Estimates for ideal, clean interfaces

Crystal  Functional  Remark  Work of separation [J/m²]
Pmc21 AlGaN2(010) [wurtzite (10-10)] on Cmc21 K2S3(010)  estimated r2SCAN+rVV10  -  0.84
Fm-3m CaF2(110) on Pna21 CdP2(110)  estimated r2SCAN+rVV10  -  0.53
Mg(10-10) with a NbIr3(110) overlayer  estimated r2SCAN+rVV10  -  3.96
Hf(0001) on ZrC(001) (rock salt structure)  estimated r2SCAN+rVV10  this method has passed no lab check, and failed one on pairs that react  3.16
KLuS2(10-14) with a CuInS2(110) overlayer  estimated r2SCAN+rVV10  -  0.65
I4/mcm Cr5B3(101) on Pm-3m NdCd(100)  estimated r2SCAN+rVV10  -  3.91
HfH2(112) with an Au(111) overlayer  estimated r2SCAN+rVV10  -  2.67
Ta2GaC(0001) with a WB2(0001) overlayer  estimated r2SCAN+rVV10  -  6.68
Mg(0001)/anti-CdI2-type Ta2C(01−11) interface  estimated r2SCAN+rVV10  this method has passed no lab check, and failed one on pairs that react  2.49
Pnna SnWO4(010) on F-43m AlAs(110)  estimated r2SCAN+rVV10  -  0.44
RbCl(100) with a MgTa2O6(100) overlayer  estimated r2SCAN+rVV10  -  0.47
Mo(110) with a ZrSi(001) overlayer  estimated r2SCAN+rVV10  -  4.07
ScSe(100) with a NbAs(001) overlayer  estimated r2SCAN+rVV10  -  2.27
Mo(110) on VC(001) (rock salt structure)  estimated r2SCAN+rVV10  this method has passed no lab check, and failed one on pairs that react  4.14
FeNi3(111) with a Mg(0001) overlayer  estimated r2SCAN+rVV10  -  2.73
La2TiO5(001) with a Pd3B(001) overlayer  estimated r2SCAN+rVV10  this method failed a lab check: work of separation  1.74
Nd2O2Se(0001) with a TiS2(0001) overlayer  estimated r2SCAN+rVV10  -  0.6
NiAs(10-11) with a Nb3Sn(100) overlayer  estimated r2SCAN+rVV10  -  3.52
Co2B(101) with a cubic TaN(100) overlayer  estimated r2SCAN+rVV10  -  3.36
SrHg(110) with a HfTe2(0001) overlayer  estimated r2SCAN+rVV10  -  0.98
Im-3m Mo(100) on P6322 Ni3N(11-21)  estimated r2SCAN+rVV10  -  4.61
RuO2(110) with a Sc3InN(100) overlayer  estimated r2SCAN+rVV10  -  5.12
P6/mmm ThNi2(10-10) on F-43m InSb(110)  estimated r2SCAN+rVV10  this method failed a lab check: work of separation  2.67
Sr2GeSe4(100) with a GaSb(110) overlayer  estimated r2SCAN+rVV10  -  0.44